# Learned estimates of DFT results for materials that may not exist (not simulated directly)

We ran ML-r2SCAN+rVV10 on 77.3SiO2·17.2Na2O·5.5B2O3 glass (remark: a learned potential made the glass) and found that its density is 2.28 g/cm³.

We ran ML-r2SCAN+rVV10 on amorphous Ge34As13S53 (remark: a learned potential made the glass) and found that its density is 3.35 g/cm³.